Task: estimate the ML-DFT-r2SCAN result for Al3ZnZr2 in P-3m1, trigonal.
Answer: R at λ = 633 nm 52.4 %

Q: What does ML-DFT-r2SCAN give for AlRh4Nb3 in Pmma, orthorhombic?
A: The R at λ = 633 nm is 61.1 %.

Task: estimate the ML-DFT-r2SCAN result for Mn4AsSeS2 in P2/m, monoclinic.
Answer: R at λ = 633 nm 39.6 %

Q: What does ML-DFT-r2SCAN give for Al2Fe2GePd6Pt12 in P4mm, tetragonal?
A: The R at λ = 633 nm is 67.2 %.

Task: estimate the ML-DFT-r2SCAN result for ZnPd5As in P4/mmm, tetragonal.
Answer: R at λ = 633 nm 62.4 %

Task: estimate the ML-DFT-r2SCAN result for Al3V24SnPd4 in I-4.
Answer: R at λ = 633 nm 62.3 %

Task: estimate the ML-DFT-r2SCAN result for YPt7Sb2Ni2 in I4/mmm.
Answer: R at λ = 633 nm 60.3 %

Task: estimate the ML-r2SCAN+rVV10 result for ZnEuSb in P63/mmc, hexagonal.
Answer: R at λ = 633 nm 45.3 %

Q: What does ML-DFT-r2SCAN give for Ga4Rh2CuSr in R-3m, rhombohedral?
A: The R at λ = 633 nm is 61.7 %.

Q: What does ML-DFT-r2SCAN give for Ni4Co3BeLa8 in R3m, rhombohedral?
A: The R at λ = 633 nm is 58.9 %.

Task: estimate the ML-DFT-r2SCAN result for Rh12Pt3Ir4NiCo12 in P-4, tetragonal.
Answer: R at λ = 633 nm 71.7 %

Q: What does ML-DFT-r2SCAN give for SrBa2Sb9 in R-3m, rhombohedral?
A: The R at λ = 633 nm is 60.7 %.

Q: What does ML-DFT-r2SCAN give for AlYRu2 in Fm-3m, cubic?
A: The R at λ = 633 nm is 51.9 %.

Q: What does ML-DFT-r2SCAN give for Sc3Mg4Si4 in Immm?
A: The R at λ = 633 nm is 49.4 %.

Task: estimate the ML-DFT-r2SCAN result for BeHfSc4 in P4/mmm, tetragonal.
Answer: R at λ = 633 nm 53.8 %

Q: What does ML-DFT-r2SCAN give for InZrCu2 in I4/mmm, tetragonal?
A: The R at λ = 633 nm is 47.6 %.